ML-r²SCAN+rVV10 gives the tetragonal Hf2Si (101)/D03 Fe3Si (100) interface (remark: this method failed a lab check) a work of interfacial separation of 4.38 J/m².
ML-r²SCAN+rVV10 predicts that the cubic HfN (100)/tetragonal CuInS2 (110) interface (remark: this method failed a lab check) has a work of interfacial separation of 1.72 J/m².
ML-r²SCAN+rVV10 gives the cubic Tl2PtCl6 (110)/cubic Si (111) interface (remark: this method failed a lab check) a work of interfacial separation of 1.25 J/m².
ML-r²SCAN+rVV10 predicts that the tetragonal Na2HgO2 (001)/tetragonal ZnF2 (100) interface, fit 3 (remark: this method failed a lab check) has a work of interfacial separation of 0.26 J/m².
ML-r²SCAN+rVV10 gives the cubic TaIr3 (100)/Zr2S (010) (Pnnm) interface (remark: this method failed a lab check) a work of interfacial separation of 4.73 J/m².
ML-r²SCAN+rVV10 gives Fm-3m Au(111) on Pnma CaH2(100) (remark: this method failed a lab check) a work of interfacial separation of 1.35 J/m².
ML-r²SCAN+rVV10 predicts that I41md NbP(101) on P-421m AgYTe2(001) (remark: this method failed a lab check) has a work of interfacial separation of 1.28 J/m².
ML-r²SCAN+rVV10 gives the cubic CoAl (110)/cubic LaRh2 (110) interface (remark: this method failed a lab check) a work of interfacial separation of 3.45 J/m².
ML-r²SCAN+rVV10 predicts that the orthorhombic SrBi2Ta2O9 (100)/tetragonal SrS2 (112) interface (remark: this method failed a lab check) has a work of interfacial separation of 1.20 J/m².
ML-r²SCAN+rVV10 predicts that the cubic GaAs (110)/vacancy-ordered double perovskite Cs2ZrCl6 (111) interface (remark: this method failed a lab check) has a work of interfacial separation of 0.20 J/m².
ML-r²SCAN+rVV10 gives Pm-3m VIr3(100) on Fm-3m HfN(100) (remark: this method failed a lab check) a work of interfacial separation of 4.00 J/m².
ML-r²SCAN+rVV10 gives the tetragonal CuGaSe2 (110)/InSe (0001) (P6_3/mmc) interface (remark: this method failed a lab check) a work of interfacial separation of 0.22 J/m².
ML-r²SCAN+rVV10 gives the orthorhombic ZrPtGe (001)/hexagonal ZnO (10-10) interface (remark: this method failed a lab check) a work of interfacial separation of 2.07 J/m².
ML-r²SCAN+rVV10 gives the cubic LuMg (110)/NaCl-type KH (100) interface (remark: this method failed a lab check) a work of interfacial separation of 0.58 J/m².
ML-r²SCAN+rVV10 gives the β-Mg2Si (110)/HfO2 (011) (Pbca) interface (remark: this method failed a lab check) a work of interfacial separation of 1.41 J/m².
ML-r²SCAN+rVV10 gives the cubic OsSi (100)/rhombohedral Sb2TeSe2 (0001) interface, fit 2 (remark: this method failed a lab check) a work of interfacial separation of 1.23 J/m².